## monoclinic As$_{2}$Te$_{3}$(100)/tetragonal BaWO$_{4}$(101) interface, fit 2
ML-r²SCAN+rVV10 results
interfacial dipole energy: 0.37 eV

## chalcopyrite AgGaTe$_{2}$(101)/α-Mg$_{3}$Sb$_{2}$(10$\bar{1}$1) interface
ML-r²SCAN+rVV10 results
interfacial dipole energy: 0.81 eV

## tetragonal InGaSb$_{2}$(001) [zincblende (100)]/rock-salt NiO(100) interface
ML-r²SCAN+rVV10 results
interfacial dipole energy: 0.56 eV

## rhombohedral Bi$_{2}$Se$_{3}$(0001)/orthorhombic Sr$_{2}$SnS$_{4}$(010) interface
ML-r²SCAN+rVV10 results
interfacial dipole energy: 0.39 eV

## Fd-3m YPt2(111) on I-42d FeBS2(101)
ML-r²SCAN+rVV10 results
interfacial dipole energy: -1.26 eV

## hexagonal YCu$_{5}$(10$\bar{1}$0)/cubic Ca$_{3}$SnO(110) interface
ML-r²SCAN+rVV10 results
interfacial dipole energy: 1.84 eV

## orthorhombic V$_{2}$MoO$_{8}$(010)/chalcopyrite CuInTe$_{2}$(001) interface
ML-r²SCAN+rVV10 results
interfacial dipole energy: 1.30 eV

## orthorhombic SrGd$_{2}$O$_{4}$(001)/hexagonal BeO(11$\bar{2}$0) interface
ML-r²SCAN+rVV10 results
interfacial dipole energy: -1.14 eV

## trigonal CaMg$_{2}$Bi$_{2}$(0001)/tetragonal Na$_{2}$HgO$_{2}$(001) interface
ML-r²SCAN+rVV10 results
interfacial dipole energy: 1.72 eV

## trigonal MgBr$_{2}$(0001)/cubic BaSnO$_{3}$(100) interface
ML-r²SCAN+rVV10 results
interfacial dipole energy: -0.42 eV

## orthorhombic Nb$_{5}$B$_{6}$(010)/orthorhombic WO$_{3}$(100) interface
ML-r²SCAN+rVV10 results
interfacial dipole energy: -2.17 eV

## cubic Ag$_{2}$O(110)/rhombohedral Ba$_{2}$NF(10$\bar{1}$4) interface
ML-r²SCAN+rVV10 results
interfacial dipole energy: 2.30 eV